Estimates from a network trained on simulations for known or invented materials (not simulated directly)

At the ML model of a dielectric-dependent hybrid + spin-orbit coupling level, the junction between NaSbO₃ and NaTaO₃, coherently strained to (001)-oriented LaScSe₃ (remark: this method failed a lab check) shows a valence-band edge of the first layer above that of the second layer of -0.4 eV.
At the ML-r²SCAN level, Mo₃Ge/6H-SiC (000-1) shows an interface energy per unit area of 2.1 J/m2.
At the ML-r²SCAN level, Zr2SiSb3 [P21/m] shows a bulk modulus B0 of 97 GPa.
According to ML-r²SCAN, Mg2Ga6Sn [Imm2] has a plasma frequency of 5.9 eV.
At the ML-r2SCAN+rVV10 level, the cubic YSe (100)/cubic BaSe (100) interface (remark: this method failed a lab check) shows an interface separation energy of 0.6 J/m2.
At the ML-HSE level, hydrogen substituting for titanium (H_Ti) in rhombohedral Al2 Mg1 O6 Ti1 [R-3] (remark: further charges may be stable) shows a (-/0) level relative to the valence band maximum of 3.1 eV.
At the ML-r²SCAN level, the (11-20) rhombohedral Ga2 O8 Si2 Sr1 surface [R3] shows an ionization potential (IP) of 7.1 eV.
At the ML-r2SCAN+rVV10 level, F-43m BAs(110) on Amm2 BaTiO3(010), fit 2 (remark: this method failed a lab check) shows an interface separation energy of 1.3 J/m2.
According to ML-r²SCAN, orthorhombic Dy1 Ir1 Pt1 Y1 [Pmc2₁] has a modulus of rigidity (G) of 38 GPa.
According to ML-r2SCAN+U, monoclinic MnHC₂O₃ [P2₁/c] has a heat of formation of -1.2 eV per atom.
At the ML-r2SCAN+rVV10 with HSE06 band edges level, the interface between Cu (111) and Li₂SiO₃ (100) shows an Ec − EF at the interface of 3.6 eV.
At the ML-r²SCAN level, rhombohedral Al1 La2 S6 Y1 [R3] (300 K) shows a kL (no isotope scattering) of 1.8 W/m·K.
According to an ML model of a dielectric-dependent hybrid + spin-orbit coupling, CaHfO3/SrHfO3 on LaInO3(001) (remark: this method failed a lab check) has a valence-band edge of the first layer above that of the second layer of 0.1 eV.
According to ML-r²SCAN, an isolated Ta solute atom in hexagonal zirconium (Zr) [P6₃/mmc] has an impurity solution energy relative to its pure element of 0.7 eV.
According to ML-r²SCAN, amorphous Zr₆₉B₁₉Sc₁₂ (remark: a learned potential made the glass) has a ρ of 5.8 g/cm^3.
At the ML-r²SCAN level, GaPO4 [F-43m] shows a high-frequency relative permittivity of 2.2.